Estimates for ideal, clean interfaces

Crystal  Theory  Work of separation [J m-2]
β-ZrMo2O8(20-1)/cubic Xe(111) interface  estimated r2SCAN+rVV10  0.1
rhombohedral B13C2(0001)/MgCu2-type YPt2(111) interface  estimated r2SCAN+rVV10  5.1